Machine-learning estimates, not calculations

- KErS2(0001) covered by Ga2Te5(100): ML-predicted r2SCAN+rVV10 work of separation 0.3 J/m²